Surrogate-model predictions for known or invented materials (not calculations):

1L-WSi2N4 contacted by Ru(11-20)
functional: ML-r2SCAN+rVV10
unrelaxed work of separation W_sep: 0.87 J/m^2

La6Ti2O5S8 (P21/m)
functional: ML-HSE06
high-frequency relative permittivity: 5.85

Li2B6O9F2 (#9)
functional: ML-r2SCAN
low-frequency dielectric constant: 4.63

manganese(II) aluminate (MnAl2O4) (#74), (211) face, from the bulk band edges
functional: ML-HSE06
VBM depth below vacuum: 5.64 eV

yttrium oxytungstate (Y2WO6) (#19), yttrium vacancy defect, at the allowed chemical potentials that minimize its formation energy
functional: ML-r2SCAN with HSE06 band edges
remark: further charges may be stable
defect formation energy E^f for a mid-gap Fermi level: 2.61 eV

ZrAlSi(114) surface (#62)
functional: ML-r2SCAN
surface formation energy: 1.41 J/m^2

P63/mmc Zr(0001) on Cmc21 Si2N2O(010), fit 3
functional: ML-r2SCAN+rVV10
remark: this method failed a lab check
work of separation: 3.30 J/m^2

solid solution of nitrogen in copper at a temperature of 850 K
functional: ML-r2SCAN
ΔG_seg at grain boundaries: -0.57 eV

Y2W2O9 (#2)
functional: ML-r2SCAN and HSE06
high-frequency relative permittivity: 4.27

Mg2Al4CrRh5 (Pmm2)
functional: ML-r2SCAN
plasma frequency: 2.81 eV

1L-PbI2 contacted by AuAl2(111)
functional: ML-r2SCAN+rVV10
unrelaxed work of separation W_sep: 0.26 J/m^2

HgxMg1−xS (x = 0.125)/Al0.625Ga0.375As0.8125P0.1875 interface, pseudomorphic on GaAs(001)
functional: ML-HSE06 + spin-orbit coupling
remark: this method failed a lab check
VBM of Hg0.125Mg0.875S relative to Al0.625Ga0.375As0.8125P0.1875: -1.78 eV